Machine-learning estimates, not calculations

[ML-estimated HSE06] β-Ga2O3, first-neighbour pair formed by C substituting for Ga and Mo at a site normally held by Ga (remark: shallow levels aren't counted): ε(+3/+2) above the valence band maximum = 1.92 eV
[ML-HSE06] beta-SiC, Sb atom occupying a Si site next to a H interstitial: energy released by the reaction Sb_Si(+1) + H_i(+1) → Sb_Si–H_i(+2) = -0.42 eV
[ML-estimated HSE06] hexagonal BN, O on the N sublattice and In on the B sublattice on neighbouring sites (remark: shallow levels aren't counted): ε(+1/0) above the valence band maximum = 3.28 eV
[surrogate HSE06] crystalline InGaZnO4, with Ga and Zn ordered in rows, complex of a tin atom occupying a gallium site and a Zn_In substitution (remark: shallow levels aren't counted): E(+1/0) − E_VBM = 0.3 eV
[ML-estimated HSE06] alpha-Al2O3 (R-3c), O interstitial and Cl on the O sublattice on neighbouring sites (remark: shallow levels aren't counted): energy of the +1/-1 transition above the valence band top = 3.68 eV
[surrogate r2SCAN] zinc-blende AlAs, +3 state of interstitially diffusing Bi: migration barrier = 1.56 eV
[ML-predicted HSE06] cubic diamond (C), substitutional S on the C site as a nearest neighbour of Sb occupying one C site (remark: shallow levels aren't counted): +3/+2 level relative to the VBM = 0.96 eV
[ML-estimated HSE06] fluorite CaF2, mobile interstitial S in the -2 charge state: rate-limiting migration barrier = 1.14 eV